"RbNaSO₄","ML-estimated Debye temperature","324 K"
"Cs3CaPb4","ML-estimated Debye temperature","98.1 K"